Values estimated by a neural network for materials that may not exist.

Crystal, Method, Remark, Formation energy [eV/atom]
amorphous S55Sb45, ML-r²SCAN+D3, a learned potential made the glass, -0.18